Learned estimates of DFT results for known or invented materials (not calculations).

Calculations on BaN₂ (31-1) (C2/c, no. 15) with ML-r2SCAN yield a surface energy per unit area of 0.51 J/m2.
Calculations on 4H-SiC with a Nd₀.₆B₀.₄O₁.₀₉N₀.₂₇ overlayer with ML-r2SCAN with hybrid band edges (remark: a learned potential made the glass; this method failed a lab check; 4f levels left out) yield a ΔE_c (Nd₀.₆B₀.₄O₁.₀₉N₀.₂₇ minus 4H-SiC) of 0.60 eV.
With ML-r2SCAN, we obtain for PtSb on amorphous HfSiO4 (remark: a learned potential made the glass; this method failed a lab check) an effective work function of the metal on the dielectric of 4.83 eV.
Calculations on BeAg₂SiSe₄ (210) (Pc, no. 7) with ML-r2SCAN yield an ionization potential (IP) of 5.84 eV.
With ML-r2SCAN, we obtain for the (11-20) surface of Mg2PtZn (P63/mmc) a surface energy per unit area of 1.11 J/m2.
Calculations on Pb3TiO5 (Pmmn) with ML-r2SCAN yield a static dielectric constant ε_0 of 24.6.
With ML-r2SCAN, we obtain for iron-silicon-boron glass (84 at.% Fe, 4 at.% Si and 12 at.% B) (remark: a learned potential made the glass; the modulus is about 15% above a fully relaxed glass's) a modulus of elasticity in tension of 159 GPa.
Calculations on As on Si's site in SiSe2 (P21/c) with ML-r2SCAN+rVV10 with HSE06 band edges (remark: further charges may be stable) yield a charge-state transition level (+/0) referenced to the VBM of 1.20 eV.
With ML-r2SCAN+rVV10, we obtain for CuBaPS₄ (I-4, no. 82) an effective mass (holes) of 2.65 m0.
Calculations on a HfN(100) contact to monolayer WSi₂N₄ with ML-r2SCAN+rVV10 yield an unrelaxed separation energy per unit area of 0.70 J/m2.
With ML-r2SCAN+rVV10, we obtain for ScKSe₂ (Pcca, no. 54) a predicted band gap of 1.75 eV.
With ML-PBEsol+U, we obtain for PdCa₆O₈ (Fm-3m, no. 225) an ε_inf of 4.19.
With ML-r2SCAN, we obtain for Ir₃Sn₄CO₁₆ (010) (Cmmm, no. 65) an ionization potential (IP) of 6.72 eV.
Calculations on Al₂MgSe₄ (R-3m, no. 166) with ML-r2SCAN+rVV10 yield a bulk modulus B_0 of 37.1 GPa.
With ML-r2SCAN+rVV10, we obtain for Cs2AgBr3Cl (P-1) an effective mass (holes) of 3.04 m0.
Calculations on cubic ZnSe(100) deposited on cubic Xe(100) with ML-r2SCAN+rVV10 with HSE06 band edges yield a valence-band edge of ZnSe above that of Xe of 2.65 eV.
Calculations on C₆H₁₂SrMnO₁₂ (C2/c, no. 15) with ML-r2SCAN+U+rVV10 yield a CBM effective mass of 6.6 m0.
Calculations on AlRhNd (P-62m, no. 189) with ML-r2SCAN yield a plasma frequency of 3.23 eV.
Calculations on amorphous Zr50Ni31Hf19 oxide with ML-r2SCAN+rVV10 (remark: a learned potential made the glass) yield a modulus of elasticity in tension of 135 GPa.
Calculations on LiCl(001) (rock salt type) covered by In(101) with ML-r2SCAN+rVV10 with HSE06 band edges yield a barrier height Φ_Bn of 3.65 eV.
Calculations on Y on the Te site in cubic RuTe₂ with ML-HSE06 (remark: further charges may be stable) yield a charge-state transition level (+/0) referenced to the VBM of 0.43 eV.
With ML-r2SCAN, we obtain for ThHf₄N₅ (Immm, no. 71) a formation energy from the elements of -1.82 eV atom⁻¹.
Calculations on RhAs in contact with GaP(110) with ML-r2SCAN with HSE06 band edges (remark: this method failed a lab check) yield a barrier height Φ_Bn of 1.30 eV.
With ML-r2SCAN with HSE06 band edges, we obtain for a Rb antisite on the Au site in AuRbF₄ (C2/c, no. 15) (remark: further charges may be stable) a charge-state transition level (0/−) referenced to the VBM of 2.06 eV.
With ML-HSE06, we obtain for Cu₄OCl₆ (Ama2, no. 40) an ε_inf of 3.68.
Calculations on AlAuS₂ (Cmme, no. 67) with ML-HSE06 yield a predicted band gap of 2.34 eV.
With ML-r2SCAN, we obtain for MgHf(SbO4)2 (C2/m) a static dielectric constant ε_0 of 14.3.
Calculations on VZr₂YO₈ (R3, no. 146) with ML-r2SCAN yield an effective mass (holes) of 3.8 m0.
Calculations on KSb₂O₄H₂Te₂ (R-3, no. 148) with ML-r2SCAN yield a bulk modulus B_0 of 18.7 GPa.
With ML-r2SCAN, we obtain for WTiHf₆CO₅ (R3, no. 146) a formation energy from the elements of -2.17 eV atom⁻¹.
With ML-r2SCAN, we obtain for Cu2GaBS4 (I-4) (at 300 K) a phonon thermal conductivity of the isotopically pure crystal of 7.5 W/m·K.
With ML-HSE06 with spin–orbit coupling, we obtain for In₀.₈₁₂₅Ga₀.₁₈₇₅As/In₀.₁₂₅Al₀.₆₂₅Ga₀.₂₅As₀.₅Sb₀.₅, strained to InAs₀.₁₈₇₅P₀.₈₁₂₅ (001) (remark: this method failed a lab check) a conduction-band edge of In₀.₁₂₅Al₀.₆₂₅Ga₀.₂₅As₀.₅Sb₀.₅ above that of In₀.₈₁₂₅Ga₀.₁₈₇₅As of 1.15 eV.